Estimates from a network trained on simulations for possibly hypothetical materials (not simulated directly).

orthorhombic Ge4GaSn (space group Pmc2_1, No. 26) / ML-r²SCAN / mean interband ε2 from 800 to 2500 nm: 11.7